At the ML-r²SCANh level, ordered Ca3Mo0.5W1.5O9 in P4/mnc (remark: without LO-TO splitting) shows a highest-frequency Γ mode without LO–TO splitting of 960 1/cm.